crystalline Hf3WC4–a-ZrO2 interface, with 4.5 interfacial O atoms per nm² by ML-r²SCAN (remark: a learned potential made the glass) -> unrelaxed W_sep 4.04 J m-2
La3Mo on amorphous HfSiO4 by ML-r²SCAN (remark: a learned potential made the glass) -> unrelaxed W_sep 2.55 J m-2
YIr on amorphous HfSiO4 by ML-r²SCAN (remark: a learned potential made the glass) -> unrelaxed W_sep 2.15 J m-2
Sc3Mg–a-Al2O3 interface by ML-r²SCAN (remark: a learned potential made the glass) -> unrelaxed W_sep 3.63 J m-2
Mn3Ta–a-SiO2 interface by ML-r²SCAN (remark: a learned potential made the glass) -> unrelaxed W_sep 1.92 J m-2
Nb3La–a-HfO2 interface by ML-r²SCAN (remark: a learned potential made the glass) -> unrelaxed W_sep 2.66 J m-2
crystalline W3Os–a-ZrO2 interface, with 4.5 interfacial O atoms per nm² by ML-r²SCAN (remark: a learned potential made the glass) -> unrelaxed W_sep 3.34 J m-2
LuZn–a-ZrO2 interface by ML-r²SCAN (remark: a learned potential made the glass) -> unrelaxed W_sep 3.91 J m-2